Estimates for ideal, clean interfaces

HfRu (100) (Pm-3m) on a tantalum tetratelluride (100) (P4/mcc) substrate by ML-r²SCAN+rVV10 => work of separation 2.1 J/m²
P63/mmc PdTe(10-10) on P4132 Ta3Al2C(110) by ML-r²SCAN+rVV10 => work of separation 2.9 J/m²